Estimates, from a fitted model

# ML-estimated formation enthalpy [eV per atom]; ML-estimated modulus of rigidity [GPa]; ML-estimated mean atomic volume [Å³]
I16 In3 Rb3 Ti1, -0.9 4.96 43
HfAl₁.₅W₁.₅ (Pm-3m, No. 221), -0.26 92 16.8
dithallium triselenide, -0.23 9.1 28
Co1 H2 O5 Te1, -1.2 40.4 9.9
Sn2 Te3 (R-3m, No. 166), -0.25 10.1 31
Ge1 Ir2 Mn1, -0.36 66 13.9
Br2 H4 O2 Sr1, -1.5 12.9 15.2
Cs3 Li3 Pt2 S7, -1.1 11.2 26
Se3 Sn1, -0.36 15.4 26
LiCd, -0.28 16.7 18.3
La1 O3, -2.4 44.2 13.5
Br6 Ho1 Na3, -2.0 8.3 30
Pd16 Se7, -0.24 31.6 16.4
Br1 Fe1 O1, -1.3 18.7 18.4
Fe2 Sr1, 0.17 25.7 20
Br2 Ir6 O11 (Cmcm, No. 63), -0.79 58 12.9